ML-r²SCAN+U and HSE06 predicts that Cs7Fe5CoCl21F4 in P6_3/mmc, #194 has an electronic permittivity of 2.95. ML-r²SCAN gives K4Al2O5 in C2/c, #15 an electronic permittivity of 2.54. ML-HSE gives NiB2Se4 in P4332 an electronic permittivity of 9.6. ML-HSE predicts that CaBe(CO3)2 in Pc, #7 has an electronic permittivity of 2.52. ML-r²SCAN gives silver sulfide in Pm-3m, #221 an electronic permittivity of 5.89. ML-HSE gives Cu2ZrO5 in Fdd2, #43 an electronic permittivity of 6.98. ML-r²SCAN predicts that In3AsO4 in P6_3, #173 has an electronic permittivity of 6.83. ML-HSE predicts that SrCaAlWO6 in P2_1/m, #11 has an electronic permittivity of 4.47.